* single-layer WSSe (S side down)/Au (111): ML-r2SCAN+rVV10 with HSE06 band edges (remark: this method failed a lab check) electron barrier 0.62 eV
* single-layer PtTe2/Pd (111): ML-r2SCAN+rVV10 with HSE06 band edges (remark: this method failed a lab check) electron barrier 1.03 eV
* monolayer SnO on CoSi2(111): ML-r2SCAN+rVV10 with HSE06 band edges (remark: this method failed a lab check) electron barrier 1.58 eV
* single-layer phosphorene/IrO2 (110): ML-r2SCAN+rVV10 with HSE06 band edges (remark: this method failed a lab check) electron barrier 0.30 eV
* monolayer phosphorene on CoSi2(111): ML-r2SCAN+rVV10 with HSE06 band edges (remark: this method failed a lab check) electron barrier 0.56 eV
* single-layer α-In2Se3 (tetrahedral In down)/Cu (100): ML-r2SCAN+rVV10 with HSE06 band edges (remark: this method failed a lab check) electron barrier 0.21 eV
* monolayer Bi2Te3 on Pd(110): ML-r2SCAN+rVV10 with HSE06 band edges (remark: this method failed a lab check) electron barrier -0.34 eV
* monolayer Bi2Se3 on Pt3Sn(111): ML-r2SCAN+rVV10 with HSE06 band edges (remark: this method failed a lab check) electron barrier -0.54 eV
* single-layer BiOI/PdBi2: ML-r2SCAN+rVV10 with HSE06 band edges (remark: this method failed a lab check) electron barrier -0.48 eV
* monolayer MoTe2 on VS2: ML-r2SCAN+rVV10 with HSE06 band edges (remark: this method failed a lab check) electron barrier 1.30 eV
* monolayer PdSe2 on ZrC(100): ML-r2SCAN+rVV10 with HSE06 band edges (remark: this method failed a lab check) electron barrier 0.86 eV
* single-layer ZrS3/ZrTe2: ML-r2SCAN+rVV10 with HSE06 band edges (remark: this method failed a lab check) electron barrier 0.36 eV
* single-layer ZrSe2/TiTe2: ML-r2SCAN+rVV10 with HSE06 band edges (remark: this method failed a lab check) electron barrier 0.26 eV
* single-layer Sb2Te3/Cu3Au (111): ML-r2SCAN+rVV10 with HSE06 band edges (remark: this method failed a lab check) electron barrier -0.26 eV
* single-layer MoS2/Rh (110): ML-r2SCAN+rVV10 with HSE06 band edges (remark: this method failed a lab check) electron barrier 0.85 eV
* monolayer WSi2N4 on PdBi2: ML-r2SCAN+rVV10 with HSE06 band edges (remark: this method failed a lab check) electron barrier 0.69 eV
* single-layer ZrSe3/Sb (01-12): ML-r2SCAN+rVV10 with HSE06 band edges (remark: this method failed a lab check) electron barrier 0.42 eV
* monolayer SnSe on Au(111): ML-r2SCAN+rVV10 with HSE06 band edges (remark: this method failed a lab check) electron barrier 1.02 eV
* monolayer PbI2 on Zn(0001): ML-r2SCAN+rVV10 with HSE06 band edges (remark: this method failed a lab check) electron barrier -0.02 eV
* single-layer ZrSe2/Ir (100): ML-r2SCAN+rVV10 with HSE06 band edges (remark: this method failed a lab check) electron barrier 0.50 eV
* single-layer HfSe2/Cu (100): ML-r2SCAN+rVV10 with HSE06 band edges (remark: this method failed a lab check) electron barrier 0.20 eV
* single-layer MoSe2/Cu (111): ML-r2SCAN+rVV10 with HSE06 band edges (remark: this method failed a lab check) electron barrier 0.60 eV
* single-layer h-BN/Tl (10-10): ML-r2SCAN+rVV10 with HSE06 band edges (remark: this method failed a lab check) electron barrier 2.29 eV
* single-layer SnSe/Co (10-10): ML-r2SCAN+rVV10 with HSE06 band edges (remark: this method failed a lab check) electron barrier 0.52 eV
* single-layer WS2/PtTe2: ML-r2SCAN+rVV10 with HSE06 band edges (remark: this method failed a lab check) electron barrier 0.61 eV
* single-layer Bi2Te3/PdTe2: ML-r2SCAN+rVV10 with HSE06 band edges (remark: this method failed a lab check) electron barrier -0.37 eV
* single-layer WSSe (S side down)/Co (10-10): ML-r2SCAN+rVV10 with HSE06 band edges (remark: this method failed a lab check) electron barrier 0.56 eV
* monolayer ZrSe3 on Ru(0001): ML-r2SCAN+rVV10 with HSE06 band edges (remark: this method failed a lab check) electron barrier 0.18 eV
* single-layer InSe/TiSe2: ML-r2SCAN+rVV10 with HSE06 band edges (remark: this method failed a lab check) electron barrier 1.34 eV
* single-layer PtSe2/VTe2: ML-r2SCAN+rVV10 with HSE06 band edges (remark: this method failed a lab check) electron barrier 0.81 eV
* monolayer GaSe on Cr(110): ML-r2SCAN+rVV10 with HSE06 band edges (remark: this method failed a lab check) electron barrier 0.93 eV
* single-layer PdS2/Au (111): ML-r2SCAN+rVV10 with HSE06 band edges (remark: this method failed a lab check) electron barrier 0.59 eV